Sr3Al4CdSi2As8 in Pm, neutral As vacancy, As-rich
functional: ML-r2SCAN+rVV10
formation energy: 2.81 eV